Surrogate-model predictions

fluorite-type PrH2(110) on orthorhombic Ge2ON2(110) by ML-r2SCAN+rVV10 (remark: this method failed a lab check: work of separation) → work of separation 2.44 J/m²
orthorhombic Sr2Ge(100) on orthorhombic AlGaN2(010) [wurtzite (10-10)] by ML-r2SCAN+rVV10 → work of separation 1.59 J/m²
Pu2C3-type Y2C3(100) on kesterite Cu2ZnGeTe4(001) by ML-r2SCAN+rVV10 (remark: this method failed a lab check: work of separation) → work of separation 2.23 J/m²
cubic MgPd(111) on L10 NbIr(101) by ML-r2SCAN+rVV10 → work of separation 3.26 J/m²